Values estimated by a neural network for possibly hypothetical materials (not simulated directly)

ML-HSE06 with spin-orbit coupling where it matters run on Cs2NaYbCl6 (Fm-3m, #225) finished: mean electron mass = 15 electron masses
ML-r²SCAN+rVV10 run on Zn2(TeO3)Cl2 (Pccn, #56) finished: mean electron mass = 4 electron masses
ML-r²SCANh run on Ba3CdO4 (R-3c) finished: electronic permittivity = 4.1
ML-HSE06 run on Mg4CdS5 (C2/c) finished: electronic permittivity = 5.2
ML-r²SCAN with hybrid band edges run on amorphous B0.8Sr0.2O1.4 on GaN (remark: a learned potential made the glass; this method failed a lab check) finished: electron barrier = 3.6 eV
ML-r²SCAN+rVV10 run on Cr(110)–anti-anatase-structured Mo2N(001) interface (remark: this method failed a lab check) finished: work of separation = 3.8 J/m²
ML-r²SCAN+rVV10 with HSE06 band edges run on TiSi2(010) [Cmcm] contact to MgWO4(010) (remark: this method failed a lab check) finished: electron barrier = 0.3 eV
ML-r²SCAN+U run on Ca2MgCuSn4O12 (C2) finished: mean electron mass = 6 electron masses
ML-HSE06 + spin-orbit coupling run on GaSb–AlAs1−xSbx (x = 0.8125) heterointerface (substrate: GaSb(001)) (remark: this method failed a lab check) finished: hole barrier from the first layer into the second = 0.5 eV
ML-HSE06 + spin-orbit coupling run on InxGa1−xAs (x = 0.375)–AlAs heterointerface (substrate: In0.75Al0.25As(001)) (remark: this method failed a lab check) finished: electron barrier from the first layer into the second = 0.7 eV
ML-HSE06 run on ScAl7V2CN10 (R3) finished: electronic permittivity = 5.7
ML-r²SCAN+D3 run on non-crystalline Ge12Te75S13 (remark: a learned potential made the glass) finished: predicted gap without tail states = 1.0 eV